Compound  Symmetry  System  Functional  Remark  Result
Cu<sub>3</sub>O<sub>4</sub>Zr  P1, triclinic  -  ML-HSE06  -  estimated band gap 1.4 eV
S<sub>0.45</sub>Ge<sub>0.28</sub>Se<sub>0.27</sub> glass  -  -  ML-HSE06  a learned potential made the glass  estimated gap without tail states 2.8 eV
HfMn<sub>2</sub>Se<sub>4</sub>  P4<sub>1</sub>22, tetragonal  -  ML-HSE06+D3  -  formation energy -1.2 eV per atom
amorphous Si75Mo22B3 oxide  -  -  ML-r2SCAN with HSE06's shift  a learned potential made the glass; this method failed a lab check  estimated Tauc gap 4.6 eV
Si<sub>0.1875</sub>Ge<sub>0.8125</sub>/Si<sub>0.90625</sub>Sn<sub>0.09375</sub>, strained to GaAs (001)  -  -  ML-HSE06+SOC  this method failed a lab check  hole barrier from the first layer into the second 0.3 eV
Ag<sub>2</sub>Ca<sub>5</sub>Sn  I4/mcm, tetragonal  -  ML-r2SCAN  -  estimated band gap 0.0 eV
Zr-Te glass (50 at.% Te, balance Zr)  -  -  ML-r2SCAN+rVV10  a learned potential made the glass  density 6.2 g/cm³
As<sub>5</sub>Pm<sub>2</sub>Rh<sub>3</sub>Se<sub>5</sub>  C2, monoclinic  (0 0 1) surface  ML-RPBE  -  adsorption energy of N by RPBE 1.2 eV
As<sub>2</sub>Ba<sub>9</sub>N<sub>5</sub>Sr<sub>2</sub>  Pmm2, orthorhombic  -  ML-r2SCAN+rVV10  -  estimated band gap 0.0 eV
Ir<sub>3</sub>MoTi<sub>4</sub>  I4/mmm, tetragonal  (1 0 3) surface  ML-r2SCAN  -  surface energy 2.7 J/m²
H<sub>3</sub>S<sub>4</sub>Sb<sub>5</sub>  P1, triclinic  -  ML-r2SCAN  -  electronic permittivity by r2SCAN 8.0
La<sub>2</sub>Sn<sub>5</sub> in contact with SiGe (110)  -  -  ML-r2SCAN  -  interface energy 0.4 J/m²
B<sub>2</sub>La<sub>4</sub>O<sub>9</sub>  P2<sub>1</sub>/c, monoclinic  missing boron atom, in the growth limit that most favours this defect  ML-r2SCAN with HSE06 band edges  further charges may be stable  formation energy with Fermi level in mid gap 1.1 eV
CsTeSe3  P21/c  As on Se's site  ML-r2SCAN+rVV10 with HSE06 band edges  further charges may be stable  transition level above valence band (0/-1) 0.3 eV
Cd<sub>8</sub>Hg<sub>8</sub>S<sub>14</sub>SeTe  P-1, triclinic  migration of the cadmium interstitial, ion charge: 2, path: the easiest  ML-r2SCAN+rVV10 on a learned potential's paths  -  migration barrier 0.4 eV
In<sub>0.59</sub>Zn<sub>0.21</sub>Al<sub>0.2</sub>O<sub>1.4</sub> glass  -  -  ML-r2SCAN  a learned potential made the glass  static dielectric constant 14